| formula | symmetry | method | remark | bandgap calculated with spin–orbit coupling (SOC) [eV] |
|---|---|---|---|---|
| triclinic Cu2AgF6 | P-1 | ML-r2SCAN | - | 0.13 |
| Sc10Zn3In4SnW2 | Cm | ML-r2SCAN | - | 0.00 |
| tetragonal La2ZrRh4Ge3 | P-4m2 | ML-r2SCAN | - | 0.00 |
| trigonal Mn3HBr7Cl4 | P-3m1 | ML-r2SCAN+U+rVV10 | - | 0.20 |
| orthorhombic Sc4SnP2 | Cmcm | ML-r2SCAN+rVV10 | - | 0.01 |
| rhombohedral Hf3Cr2Ru | R-3m | ML-r2SCAN | - | 0.00 |
| orthorhombic Al3Ru4P | Pmma | ML-r2SCAN | - | 0.00 |
| hexagonal SrCdSn | P-62m | ML-r2SCAN | - | 0.00 |
| orthorhombic La2SmTmO8 | Cmmm | ML-r2SCAN | 4f levels left out | 3.16 |
| Ba2Ca3Fe2 | C2/m | ML-r2SCAN | - | 0.00 |
| Nb2Zn4Fe15O32 | Pbca | ML-HSE06 | - | 2.25 |
| trigonal CdSnTeO6 | P-31c | ML-r2SCAN | - | 2.18 |
| orthorhombic La2AgInTe5 | Cmc21 | ML-HSE06 | - | 0.86 |
| rhombohedral K3Sc3ZrTe8 | R-3m | ML-HSE06 | - | 0.68 |
| NiPdGe2 | Pmn21 | ML-r2SCAN | - | 0.00 |
| hexagonal Cs4K2Ba5Bi5As | P-6m2 | ML-r2SCAN+rVV10 | - | 0.22 |
| tetragonal SmIr2Ge2 | P4/nmm | ML-r2SCAN | 4f levels left out | 0.00 |
| monoclinic C17H11BrO2 | P21 | ML-HSE06 | - | 3.22 |
| hexagonal Bi2Zr4O11 | P63cm | ML-GW (G0W0 from r2SCAN) | - | 4.14 |
| AgIr7In2Sn2 | I4/mmm | ML-r2SCAN | - | 0.00 |
| PuNi5 | P6/mmm | ML-r2SCAN | - | 0.00 |
| NiCo2S6 | Pbca | ML-r2SCAN | - | 0.01 |
| monoclinic Nb2NiSi2 | C2/m | ML-r2SCAN | - | 0.00 |
| triclinic Rb12Ag5CuGeTa5Te5S19 | P1 | ML-HSE06 | - | 1.17 |